Machine-learning estimates, not calculations

The As_Hf-Li_i complex in monoclinic HfO2 [P21/c] was studied in ML-HSE06, where its stabilization energy of the pair in As_Hf(-3) + Li_i(+1) → As_Hf–Li_i(-2) equals 1.62 eV.
Within ML-estimated HSE06, a nearest-neighbor pair of Cl at a Si site and C at a Si site in 4H-SiC is found to have a binding energy associated with C_Si(0) + Cl_Si(+3) → C_Si–Cl_Si(+3) of 0.45 eV.
Within surrogate HSE06, an In_Ga substitution next to Ta replacing a Ga atom in wurtzite GaN is found to have a fixed-charge binding energy (q = +1) of 0.11 eV.